Calculated results with some random noise added

Crystal, Symmetry, System, Functional, Donor ionization energy (+/0) [eV]
monoclinic HfO2, P2_1/c, complex formed by a Sc dopant on a Hf site and an interstitial Li atom, approximate HSE06, 5.4